Be3 Pt1 (space group #139) was studied in ML-HSE06, where its estimated bandgap equals 0.00 eV.

B3 Mo2 N1 W1 (space group #26) was studied in ML-r²SCAN+rVV10, where its estimated bandgap equals 0.00 eV.

Within ML-r²SCAN, W2N (ditungsten nitride) (space group #60) is found to have a bulk modulus K of 362 GPa.

Within ML-r²SCAN+rVV10, amorphous zirconium-lead-antimony-selenium (22 at.% Zr, 22 at.% Pb, 19 at.% Sb and 37 at.% Se) (remark: a learned potential made the glass) is found to have an E-modulus of 35.4 GPa.

Within ML-r²SCAN with HSE06 band edges, Ba on Ag's site in Ag2MgSiSe4 (space group Pmn21) (in the growth that favours it most) (remark: further charges may be stable) is found to have an E_form (E_F at midgap) of 1.71 eV.

Within ML-r²SCAN+rVV10 with HSE06 band edges, cuprite Cu2O(110) deposited on cubic ScNiBi(110) is found to have a ΔE_v (Cu2O relative to ScNiBi) of -1.48 eV.

Within ML-r²SCAN, Pd3Sb on amorphous ZrO2 (remark: a learned potential made the glass) is found to have a work of separation W_sep without relaxation of 0.54 J m-2.

amorphous antimony-phosphorus-sulfur (9 at.% Sb, 24 at.% P and 67 at.% S) was studied in ML-r²SCAN with HSE06's shift (remark: a learned potential made the glass; this method failed a lab check), where its estimated optical gap E_opt from Tauc extrapolation equals 2.43 eV.